# Neural-network predictions for known or invented materials (not first-principles results)

| crystal | symmetry | system | theory | remark | result |
|---|---|---|---|---|---|
| BaZr0.5Ti0.5O3/lanthanum scandate (substrate: KSbO3(001)) | - | - | an ML model of a dielectric-dependent hybrid + SOC | this method failed a lab check | valence band offset (BaZr0.5Ti0.5O3 relative to LaScO3) -0.12 eV |
| Ga3SrGe | I4mm | - | ML-r2SCAN+rVV10 | - | estimated band-gap energy 0.00 eV |
| Zr2Zn (10-14) surface | R-3m | - | ML-r²SCAN | - | electron work function 3.69 eV |
| AlAcN2 | Pmmn | single Al ↔ Ac site swap, charge: 0 | ML-r²SCAN | - | E_f (close antisite pair) 5.28 eV |